# Values estimated by a neural network for real and hypothetical materials (not calculations)

ML-vdW-DF3-opt2 run on GaZr₄Se₈ [Cm] finished: formation energy = -1.27 eV atom⁻¹
ML-DFT (r2SCAN) run on Sc₂AgAl [P4/mmm] finished: formation energy = -0.38 eV atom⁻¹
ML-HSEsol run on Pb₁₁MgSn₄Bi₁₆ [Cm] finished: formation energy = 0.02 eV atom⁻¹
ML-DFT (r2SCAN) run on Zr₃Ni₄ [I4/mmm] finished: formation energy = -0.36 eV atom⁻¹
ML-DFT (r2SCAN) run on TiW₂C₃ [R3̄m] finished: formation energy = -0.37 eV atom⁻¹
ML-DFT (r2SCAN) run on Pd₂Pt₆Al [P4₂/mnm] finished: formation energy = -0.35 eV atom⁻¹
ML-DFT (r2SCAN) run on NaCrPbO₄ [Pmc2₁] finished: formation energy = -1.78 eV atom⁻¹
ML-DFT (r2SCAN) run on HoBeSi [I4₁md] finished: formation energy = -0.68 eV atom⁻¹
ML-r2SCAN+rVV10 run on Rb2VTe2S [P-1] finished: formation energy = -1.10 eV atom⁻¹
ML-DFT (r2SCAN) run on Cs₂SrTe₂ [Ibam] finished: formation energy = -1.48 eV atom⁻¹
ML-DFT (r2SCAN) run on Y5Ga2Pb13 [P2/m] finished: formation energy = -0.35 eV atom⁻¹
ML-DFT (r2SCAN) run on Cs₂PtH₄ [Pc] finished: formation energy = -0.43 eV atom⁻¹
ML-DFT (r2SCAN) run on Ru4Zn3Ga [I4/mmm] finished: formation energy = -0.08 eV atom⁻¹
ML-r2SCAN+rVV10 run on Rb₂MgCl₄ [I4/mmm] finished: formation energy = -2.31 eV atom⁻¹
ML-r2SCANh run on SrH2 [P1] finished: formation energy = -0.61 eV atom⁻¹
ML-DFT (r2SCAN) run on K₄Ta₃NiCl₆F₁₇ [C2/m] finished: formation energy = -2.83 eV atom⁻¹